Values estimated by a neural network for known or invented materials (not first-principles results):

Task: estimate the ML-DD-RSH-CAM result for a potassium substitutional on barium (K_{Ba}) in BaAl4O7 (No. 62) (remark: further charges may be stable).
Answer: acceptor ionization energy (1-/0) 2.42 eV

Q: What does ML-hybrid DFT (HSE06) give for interstitial H in Cu2Pt(IO3)6 (P3) (remark: further charges may be stable)?
A: The acceptor ionization energy (1-/0) is 2.29 eV.